Co8MgZn4 in C2/m by ML-DFT-r2SCAN → imaginary dielectric function ε2 (interband only) at 1.5 eV 22.4
MoRh9Ti2 in P4/mmm by ML-DFT-r2SCAN → imaginary dielectric function ε2 (interband only) at 1.5 eV 57.0
Sc6Si2Sn in Immm by ML-DFT-r2SCAN → imaginary dielectric function ε2 (interband only) at 1.5 eV 22.0
Cu3Pt2Y in P6/mmm by ML-DFT-r2SCAN → imaginary dielectric function ε2 (interband only) at 1.5 eV 21.6
In9Ir4Li3Sb3Sr in P3 by ML-r2SCAN+rVV10 → imaginary dielectric function ε2 (interband only) at 1.5 eV 17.8
Nb2TlZn3 in Cmmm by ML-DFT-r2SCAN → imaginary dielectric function ε2 (interband only) at 1.5 eV 21.6
LuScSi in Cmcm by ML-DFT-r2SCAN → imaginary dielectric function ε2 (interband only) at 1.5 eV 17.9
Ag2Au8Mn in C2/m by ML-DFT-r2SCAN → imaginary dielectric function ε2 (interband only) at 1.5 eV 11.7
Ta2NiRuB4 in Cm by ML-DFT-r2SCAN → imaginary dielectric function ε2 (interband only) at 1.5 eV 28.6
Be8MgSr3 in R3m by ML-DFT-r2SCAN → imaginary dielectric function ε2 (interband only) at 1.5 eV 18.9
LiCa3Ni in Pnma by ML-DFT-r2SCAN → imaginary dielectric function ε2 (interband only) at 1.5 eV 11.9
CrGaPd2 in I4/mmm by ML-DFT-r2SCAN → imaginary dielectric function ε2 (interband only) at 1.5 eV 31.1
La3Mg2Pu12Ti in I4mm by ML-DFT-r2SCAN → imaginary dielectric function ε2 (interband only) at 1.5 eV 37.4
MgCu2-type Al2Pu by ML-DFT-r2SCAN → imaginary dielectric function ε2 (interband only) at 1.5 eV 31.4
IrS5Y6 in C2/m by ML-DFT-r2SCAN → imaginary dielectric function ε2 (interband only) at 1.5 eV 11.1
Al5CuZn in P4/mmm by ML-DFT-r2SCAN → imaginary dielectric function ε2 (interband only) at 1.5 eV 31.9
Cu2Hf4Mn2Re3Zn5 in P-3m1 by ML-DFT-r2SCAN → imaginary dielectric function ε2 (interband only) at 1.5 eV 31.0
AuCo4Y in F-43m by ML-DFT-r2SCAN → imaginary dielectric function ε2 (interband only) at 1.5 eV 30.0
Ge3Nb3NiSc2 in P-4 by ML-DFT-r2SCAN → imaginary dielectric function ε2 (interband only) at 1.5 eV 25.9
Sc4MgRh in C2/c by ML-DFT-r2SCAN → imaginary dielectric function ε2 (interband only) at 1.5 eV 20.5
Au2In9Y in P4/mmm by ML-DFT-r2SCAN → imaginary dielectric function ε2 (interband only) at 1.5 eV 41.7
Cu2F3 in Imm2 by ML-r2SCAN+U → imaginary dielectric function ε2 (interband only) at 1.5 eV 0.332
Ir2MnY2 in Immm by ML-DFT-r2SCAN → imaginary dielectric function ε2 (interband only) at 1.5 eV 21.9
GeNi3S in Pmc21 by ML-DFT-r2SCAN → imaginary dielectric function ε2 (interband only) at 1.5 eV 25.8
NiPtSe3 in C2/m by ML-DFT-r2SCAN → imaginary dielectric function ε2 (interband only) at 1.5 eV 20.7
Ba3InN in P-1 by ML-r2SCAN+rVV10 → imaginary dielectric function ε2 (interband only) at 1.5 eV 9.6
CuSn2SeTe3 in R-3m by ML-DFT-r2SCAN → imaginary dielectric function ε2 (interband only) at 1.5 eV 9.0
SiTe2Pd4Pb6 in P3 by ML-DFT-r2SCAN → imaginary dielectric function ε2 (interband only) at 1.5 eV 31.8
HfIn6Zr5 in Imma by ML-DFT-r2SCAN → imaginary dielectric function ε2 (interband only) at 1.5 eV 17.5
AuGaScZr in P4mm by ML-DFT-r2SCAN → imaginary dielectric function ε2 (interband only) at 1.5 eV 22.6
Ag5La4Pt2 in P2/m by ML-DFT-r2SCAN → imaginary dielectric function ε2 (interband only) at 1.5 eV 18.3
BiCu2Ga in Fm-3m by ML-DFT-r2SCAN → imaginary dielectric function ε2 (interband only) at 1.5 eV 32.1